# A fitted model's guesses for real and hypothetical materials (not calculations)

Task: estimate the ML-r2SCAN+rVV10 result for monolayer WSSe (Se side down) on Ti2CCl2.
Answer: energy per unit area to separate the interface into unrelaxed slabs 0.3 J/m²

Task: estimate the ML-r2SCAN with HSE06 band edges result for interstitial H (H_i) in CuMg2AlSe4 (space group I-42m, no. 121) (at the chemical potential limit most favorable to the defect) (remark: further charges may be stable).
Answer: formation energy (E_F = E_g/2) 1.8 eV